Surrogate-model predictions

compound  method  remark  work of separation [J/m²]
TaVO5(101) [Pnma] covered by WSe2(0001) [P6_3/mmc]  ML-estimated r2SCAN+rVV10  -  0.19
ZnS(10-10) [P6_3mc] [4H polytype] covered by Sb2Te(0001) [P-3m1]  ML-estimated r2SCAN+rVV10  this method failed a lab check: work of separation  0.28
TlAlF4(001) [P4/mmm] covered by LuMg(100) [Pm-3m]  ML-estimated r2SCAN+rVV10  this method failed a lab check: work of separation  0.97
NbSb2(001) [C2/m] covered by HfW2(110) [Fd-3m]  ML-estimated r2SCAN+rVV10  -  3.94
Cmcm TaB(001) on R-3m Sb(0001)  ML-estimated r2SCAN+rVV10  -  1.91
Ag(001) on TiAl-ended Ti3AlN(111) (antiperovskite structure)  ML-estimated r2SCAN+rVV10  this method has passed no lab check, and failed one on pairs that react  2.76
Au(111) [Fm-3m] covered by NbRu(111) [P4/mmm]  ML-estimated r2SCAN+rVV10  -  3.47
CsICl2(10-11) [R-3m] covered by NbAu2(10-11) [P6/mmm]  ML-estimated r2SCAN+rVV10  this method failed a lab check: work of separation  1.78